Estimated by a model fitted to DFT

Migration of the germanium interstitial in corundum aluminium oxide (q=+2) was studied in estimated r²SCAN, where its migration barrier equals 2.46 eV.